Estimated by a model fitted to DFT

Compound, Symmetry, System, Functional, Result
"crystalline InGaZnO4, with Ga and Zn ordered in rows", -, N on the O site next to P on the In site, ML-HSE06, charge-neutral pair binding energy 1.97 eV
rhombohedral LaAlO3, R-3c, Mn_La-Be_i pair, ML-predicted HSE06, binding energy of the complex formed via Mn_La(-2) + Be_i(+2) → Mn_La–Be_i(0) 2.17 eV
wurtzite AlN, P63mc, P on Al's site next to Sr on Al's site, ML-HSE06, binding energy (positive if they attract) (P_Al(-2) + Sr_Al(-1) → P_Al–Sr_Al(-3)) -0.14 eV
4H-SiC, -, Na_C substitution next to a C_i interstitial, ML-HSE06, energy released by the reaction Na_C(+1) + C_i(+2) → Na_C–C_i(+3) 2.92 eV
α-Al2O3, -, vacancy of O next to interstitial Co, ML-HSE06, E_B (neutral) 1.89 eV
C, Fd-3m, S on C's site next to interstitial Cu, surrogate HSE06, pair binding energy (S_C(0) + Cu_i(-1) → S_C–Cu_i(-1)) 2.56 eV
wurtzite GaN, P63mc, first-neighbour pair formed by a single S atom replacing N and substitutional As on the Ga site, ML-HSE06, neutral binding energy 0.57 eV
zinc-blende SiGe, F-43m, "H_Ge-O_i pair, an ordered alloy", ML-HSE06, fixed-charge binding energy for H_Ge(-1) + O_i(0) → H_Ge–O_i(-1) 1.3 eV